interface of La0.5Bi0.5InO3 with Sr0.5Pb0.5TiO3, pseudomorphic on PrScO3(001) by an ML model of a dielectric-dependent hybrid with spin–orbit coupling (remark: this method failed a lab check) -> conduction band step from the first layer to the second layer -1.2 eV